Surrogate-model predictions for materials that may not exist (not calculations):

Calculations on Zr7Sc4S7N3 (Fddd) with ML-r²SCAN yield an E_form of -1.86 eV/atom. Calculations on C8H14MgCl2Ge6O2 (P-1) with ML-r2SCAN+rVV10 yield an effective mass of electrons of 1.24 m_0. Calculations on Si0.03125Ge0.96875/Ge0.90625Sn0.09375 on InP(001) with ML-HSE06 + spin-orbit coupling (remark: this method failed a lab check) yield a valence band discontinuity ΔE_v (positive if higher in Si0.03125Ge0.96875) of 0.00 eV. With ML-r2SCAN+rVV10, we obtain for Rb2Y2As2O (I4/mmm) an effective mass of electrons of 0.30 m_0. With ML-r²SCAN, we obtain for Y2Mo3O12 (C2/c) an isotope-pure κ_ph at T = 300 K, averaged over directions (BTE, r2SCAN) of 1.50 W m-1 K-1. Calculations on the cesium vacancy (VCs) in Cs2Ag2ThSe4 (C2/m) with ML-r2SCAN+rVV10 with HSE06 band edges (remark: further charges may be stable) yield an E(1-/0) - E_VBM of 0.07 eV. With ML-r²SCAN, we obtain for NdErRh (Cmcm) a shear modulus μ of 23.2 GPa. With ML-r²SCAN, we obtain for Mg4ZnS5 (P3m1) a hole mass of 1.90 m_0.